Surrogate-model predictions

| compound | functional | remark | result |
|---|---|---|---|
| YRh2(110) on top of YPt2(110) | ML-estimated r2SCAN+rVV10 | - | work of separation (WoS) 4.4 J/m2 |
| Co2Si(100) on top of Rb2ZnCl4(001) | ML-estimated r2SCAN+rVV10 | this method failed a lab check: work of separation | work of separation (WoS) 0.7 J/m2 |
| Na(110) on ZrC(001) (rock salt structure) | ML-estimated r2SCAN+rVV10 | this method has passed no lab check, and failed one on pairs that react | interfacial cleavage energy 0.9 J/m2 |
| Cu2O(111) on top of RbSmO2(0001) | ML-estimated r2SCAN+rVV10 | - | work of separation (WoS) 0.5 J/m2 |
| Al(110) on top of La2BiO2(101) | ML-estimated r2SCAN+rVV10 | - | work of separation (WoS) 1.3 J/m2 |
| Pm(0001) on top of RbLaS2(0001) | ML-estimated r2SCAN+rVV10 | this method failed a lab check: work of separation | work of separation (WoS) 0.3 J/m2 |
| baddeleyite-type HfO2(111)/CuPd(110) interface | ML-estimated r2SCAN+rVV10 | this method failed a lab check: a work of adhesion's change between two substrates | interfacial cleavage energy 1.2 J/m2 |
| P63/mmc Ti(10-10) on Cmcm NbB(111) | ML-estimated r2SCAN+rVV10 | - | work of separation (WoS) 4.9 J/m2 |
| Cu(110) on top of Au(100) | ML-estimated r2SCAN+rVV10 | - | work of separation (WoS) 2.9 J/m2 |
| P3112 V6C5(0001) on Cmc21 Si2N2O(010) | ML-estimated r2SCAN+rVV10 | this method failed a lab check: work of separation | work of separation (WoS) 2.8 J/m2 |
| RbSmO2(10-14) on top of hexagonal CdSe(11-20) | ML-estimated r2SCAN+rVV10 | - | work of separation (WoS) 0.6 J/m2 |
| tetragonal YSi2(103) on top of SmSF(001) | ML-estimated r2SCAN+rVV10 | this method failed a lab check: work of separation | work of separation (WoS) 0.8 J/m2 |
| YAg(100) on top of YGe3(021) | ML-estimated r2SCAN+rVV10 | - | work of separation (WoS) 2.8 J/m2 |
| NbIr3(111) on top of La2O2Se(0001) | ML-estimated r2SCAN+rVV10 | this method failed a lab check: work of separation | work of separation (WoS) 1.6 J/m2 |
| TaIr3(111) on top of WSe2(0001) | ML-estimated r2SCAN+rVV10 | this method failed a lab check: work of separation | work of separation (WoS) 1.4 J/m2 |
| ZrC(100) on top of Ca4Bi2O(001) | ML-estimated r2SCAN+rVV10 | this method failed a lab check: work of separation | work of separation (WoS) 0.9 J/m2 |
| Fm-3m Co2MnSi(110) on P6/mmm ScB2(10-11) | ML-estimated r2SCAN+rVV10 | - | work of separation (WoS) 3.4 J/m2 |
| Li(100) on top of ZrGe(010) | ML-estimated r2SCAN+rVV10 | - | work of separation (WoS) 1.8 J/m2 |
| I41/amd HfSiO4(110) on Fd-3m ZnFe2O4(100) | ML-estimated r2SCAN+rVV10 | - | work of separation (WoS) 1.5 J/m2 |
| TaSb2(20-1) on top of MgF2(100) | ML-estimated r2SCAN+rVV10 | this method failed a lab check: work of separation | work of separation (WoS) 0.2 J/m2 |
| P-62m Pd2Ge(10-10) on Fm-3m Cu(100) | ML-estimated r2SCAN+rVV10 | - | work of separation (WoS) 2.9 J/m2 |
| Fm-3m PtIn2(111) on R-3m RbDyS2(10-11) | ML-estimated r2SCAN+rVV10 | this method failed a lab check: work of separation | work of separation (WoS) 0.7 J/m2 |
| ErAuSn(110) on top of NaF(100) | ML-estimated r2SCAN+rVV10 | - | work of separation (WoS) 0.7 J/m2 |
| Co2Al9(101) on top of Pr(0001) | ML-estimated r2SCAN+rVV10 | - | work of separation (WoS) 2.8 J/m2 |